Estimated by a model fitted to DFT

Task: estimate the estimated HSE06 result for substitutional Ca on the Ga site immediately neighbouring one K atom in place of a host Ga atom in β-Ga2O3 (remark: shallow levels aren't counted).
Answer: ε(-2/-3) − E_V 2.16 eV